Estimates for ideal, clean interfaces

Ag(111)/Ba$_{2}$ZnN$_{2}$(001) interface by ML-predicted r²SCAN+rVV10 (remark: this method failed a lab check: work of separation) -> work of separation 0.89 J/m²
TaB(010)/ScS(100) interface by ML-predicted r²SCAN+rVV10 -> work of separation 2.4 J/m²
NbP(001)/NiB(111) interface by ML-predicted r²SCAN+rVV10 -> work of separation 4.57 J/m²
LaRu$_{2}$(110)/Pd$_{3}$Te$_{2}$(010) interface by ML-predicted r²SCAN+rVV10 -> work of separation 2.84 J/m²
NbP(001)/Hf(0001) interface by ML-predicted r²SCAN+rVV10 -> work of separation 4.47 J/m²
Th(100)/Cr$_{3}$C$_{2}$(100) interface by ML-predicted r²SCAN+rVV10 -> work of separation 3.47 J/m²
Nb-terminated NbB$_{2}$(0001) (aluminium diboride type) with a Rh(001) overlayer by ML-predicted r²SCAN+rVV10 (remark: this method has passed no lab check, and failed one on pairs that react) -> work of separation 6.66 J/m²
PtSn$_{2}$(111)/Sb$_{2}$Te$_{2}$Se(0001) interface by ML-predicted r²SCAN+rVV10 (remark: this method failed a lab check: work of separation) -> work of separation 0.37 J/m²
B$_{2}$O$_{3}$(01$\bar{1}$1) (trigonal boria type) with a Li(110) overlayer by ML-predicted r²SCAN+rVV10 (remark: this method failed a lab check: a work of adhesion's change between two substrates) -> work of separation 1 J/m²
Ni$_{3}$Ge(110)/NiS(11$\bar{2}$0) interface by ML-predicted r²SCAN+rVV10 -> work of separation 2.99 J/m²
BaMoO$_{3}$(110)/Hf(10$\bar{1}$1) interface by ML-predicted r²SCAN+rVV10 -> work of separation 3.19 J/m²
Nb$_{4}$O$_{5}$(100)/InP(110) interface by ML-predicted r²SCAN+rVV10 (remark: this method failed a lab check: work of separation) -> work of separation 2.13 J/m²
Pm-3m RbMnF3(100) on P-4m2 AlInAs2(100) [zincblende (110)] by ML-predicted r²SCAN+rVV10 -> work of separation 1.13 J/m²
BaNbO$_{3}$(100)/BaHCl(001) interface by ML-predicted r²SCAN+rVV10 (remark: this method failed a lab check: work of separation) -> work of separation 0.43 J/m²
YGe(010)/trigonal SiO$_{2}$(10$\bar{1}$0) interface by ML-predicted r²SCAN+rVV10 (remark: this method failed a lab check: work of separation) -> work of separation 2.74 J/m²
Ba$_{2}$ZnAs$_{2}$(010)/Ba$_{3}$As$_{14}$(010) interface by ML-predicted r²SCAN+rVV10 -> work of separation 0.41 J/m²
HfMo$_{2}$(111)/Pt$_{3}$Si(110) interface by ML-predicted r²SCAN+rVV10 -> work of separation 5.47 J/m²
TlF(100)/NdN(100) interface by ML-predicted r²SCAN+rVV10 -> work of separation 0.6 J/m²
TiSi(110)/CdP$_{2}$(110) interface by ML-predicted r²SCAN+rVV10 (remark: this method failed a lab check: work of separation) -> work of separation 1.45 J/m²
Pd$_{7}$Se$_{4}$(110)/MgAu(110) interface by ML-predicted r²SCAN+rVV10 -> work of separation 2.14 J/m²
P-6m2 WC(11-20) on Pm-3m ScAl3(100) by ML-predicted r²SCAN+rVV10 -> work of separation 3.58 J/m²
Cmcm ScSi(111) on Fm-3m CdF2(111) by ML-predicted r²SCAN+rVV10 (remark: this method failed a lab check: work of separation) -> work of separation 1.51 J/m²
Cmcm ZrGe2(010) on P-4m2 InGaSb2(100) [zincblende (110)] by ML-predicted r²SCAN+rVV10 (remark: this method failed a lab check: work of separation) -> work of separation 1.32 J/m²
R-3m Bi2Se3(0001) on C2/c Ta2O5(100) by ML-predicted r²SCAN+rVV10 -> work of separation 0.28 J/m²